Estimated by a model fitted to DFT

cubic KBr(100)/orthorhombic Ag3PS4(100) junction / ML-predicted r2SCAN+rVV10 / work of interfacial separation 0.34 J/m²